A fitted model's guesses for possibly hypothetical materials (not calculations)

Crystal, Symmetry, Theory, Hole effective mass along [001] [m0]
K3Na2ReO6, "Pm, monoclinic", ML-r2SCAN, 13.3
NaEuBr3, "Cmcm, orthorhombic", ML-r2SCAN+rVV10, 27.3
ZnPbSi14, "Pnma, orthorhombic", ML-r2SCAN, 1.09
YZn3MoP7O25, "P212121, orthorhombic", ML-r2SCAN, 18.3
K2Al4O7, P-31m, ML-r2SCAN, 2.74
Cs3RbLi4Cd4Se8, P321, ML-r2SCAN+rVV10, 1.96
Sc2TiVInO9, "I41/a, tetragonal", ML-r2SCAN, 5.7
C14H16N2S4, C2/c, ML-r2SCAN+rVV10, 4.2
Zn8RuH6, "R-3, rhombohedral", ML-r2SCAN, 0.98
ordered Mg0.75Zn0.25Te, "Pmn21, orthorhombic", ML-r2SCAN, 1.34
PtH2Cl3, "P63/mmc, hexagonal", ML-r2SCAN+U+rVV10, 1.20
Ba2SrAgPt2Cl9, Pbcm, ML-r2SCAN, 2.93
LuSeI, "Pmmn, orthorhombic", ML-r2SCAN+rVV10, 2.77
HC(NH2)2SnBr3, Amm2, ML-r2SCAN, 0.181
TlNaPb2Cl6, R3, ML-r2SCAN+rVV10, 1.55
RaMnP2O7, "P-1, triclinic", ML-r2SCAN+U, 18.9
YSnS3, "P-31m, trigonal", ML-r2SCAN+rVV10, 0.47
GeLaAuS3, Cmcm, ML-r2SCAN, 0.94
MgCaInBr6, "P312, trigonal", ML-r2SCAN+rVV10, 2.90
RbCdRhCl6, "P312, trigonal", ML-r2SCAN+rVV10, 14.9
K3TmP2S8, "P-3m1, trigonal", ML-r2SCAN, 5.6
TcMnBr6, "P-31m, trigonal", ML-r2SCAN+U+rVV10, 4.0
C4H4BrRbN2O3, P21/c, ML-r2SCAN+rVV10, 8.2
Rb3As2NF18, "P-1, triclinic", ML-r2SCAN, 27.9